C2/m NbSb2(001) on P42/mnm SnO2(100), fit 2 / ML-r2SCAN+rVV10 (remark: this method failed a lab check) / work of separation: 2.62 J m-2
film of Pm-3m NdB$_{6}$(111) on Fm-3m MgO(100) / ML-r2SCAN+rVV10 (remark: this method failed a lab check) / work of separation: 0.69 J m-2
C2/m NbSb2(20-1) on R-3c Fe2O3(01-12) / ML-r2SCAN+rVV10 (remark: this method failed a lab check) / work of separation: 1.04 J m-2
film of Fm-3m CdF$_{2}$(111) on Fm-3m PbS(100) / ML-r2SCAN+rVV10 (remark: this method failed a lab check) / work of separation: 0.51 J m-2
film of P6/mmm YSi$_{2}$(10-10) on P4/nmm LaSF(001) / ML-r2SCAN+rVV10 (remark: this method failed a lab check) / work of separation: 0.66 J m-2
film of R-3c InF$_{3}$(01-12) on C2/m Sc$_{2}$Si$_{2}$O$_{7}$(110) / ML-r2SCAN+rVV10 (remark: this method failed a lab check) / work of separation: 1.25 J m-2
film of Pm-3m HoRh(110) on R-3m BaNiF$_{6}$(10-10) / ML-r2SCAN+rVV10 (remark: this method failed a lab check) / work of separation: 4.40 J m-2
film of Pnma CaH$_{2}$(100) on I-42d CdSnP$_{2}$(110) / ML-r2SCAN+rVV10 (remark: this method failed a lab check) / work of separation: 1.08 J m-2
film of Fm-3m LaSb(100) on P-4m2 AlInP$_{2}$(112) [zincblende (110)] / ML-r2SCAN+rVV10 (remark: this method failed a lab check) / work of separation: 0.66 J m-2
film of P-3m1 TiTe$_{2}$(0001) on Pnna BiNbO$_{4}$(010) / ML-r2SCAN+rVV10 (remark: this method failed a lab check) / work of separation: 0.24 J m-2
film of P6$_{3}$mc PbI$_{2}$(0001) [4H polytype] on I-42d AgInSe$_{2}$(101) / ML-r2SCAN+rVV10 (remark: this method failed a lab check) / work of separation: 0.16 J m-2
film of Fm-3m CaO(100) on Fm-3m Cu(110), fit 4 / ML-r2SCAN+rVV10 (remark: this method failed a lab check) / work of separation: 1.19 J m-2
film of R-3m Bi$_{2}$Te$_{2}$S(0001) on P6$_{3}$mc ZnO(11-20) / ML-r2SCAN+rVV10 (remark: this method failed a lab check) / work of separation: 0.43 J m-2
film of Fm-3m Pd(100) on I-42m Zr$_{3}$GeO$_{8}$(001) / ML-r2SCAN+rVV10 (remark: this method failed a lab check) / work of separation: 1.34 J m-2
Fm-3m NdSb(100) on P63/mmc Hf(10-11), fit 4 / ML-r2SCAN+rVV10 (remark: this method failed a lab check) / work of separation: 2.16 J m-2
film of Fm-3m KCl(100) on R3m MoS$_{2}$(0001) / ML-r2SCAN+rVV10 (remark: this method failed a lab check) / work of separation: 0.23 J m-2
Pm-3m ZrIr3(100) on R-3c TeO3(10-11) / ML-r2SCAN+rVV10 (remark: this method failed a lab check) / work of separation: 4.53 J m-2
film of P-4m2 HgCdTe$_{2}$(100) [zincblende (110)] on Fm-3m Na$_{2}$O(110) / ML-r2SCAN+rVV10 (remark: this method failed a lab check) / work of separation: 0.67 J m-2
film of R-3m NaTmS$_{2}$(0001) on Immm Na$_{2}$PtO$_{2}$(001), fit 2 / ML-r2SCAN+rVV10 (remark: this method failed a lab check) / work of separation: 0.88 J m-2
film of Pnma LaYO$_{3}$(110) on I4/mmm Bi$_{2}$O$_{2}$Se(103) / ML-r2SCAN+rVV10 (remark: this method failed a lab check) / work of separation: 1.26 J m-2
Pa-3 MgTe2(100) on P-62m SrAs(10-10) / ML-r2SCAN+rVV10 (remark: this method failed a lab check) / work of separation: 1.06 J m-2
I-4 ZnAl2Te4(100) on P42/mnm SnO2(100), fit 2 / ML-r2SCAN+rVV10 (remark: this method failed a lab check) / work of separation: 0.49 J m-2
film of Fm-3m Ag(100) on Pnma Pt$_{3}$Ge$_{2}$(100) / ML-r2SCAN+rVV10 (remark: this method failed a lab check) / work of separation: 2.43 J m-2
P-4m2 InGaSb2(112) [zincblende (110)] on I41/amd MoB(001) / ML-r2SCAN+rVV10 (remark: this method failed a lab check) / work of separation: 1.63 J m-2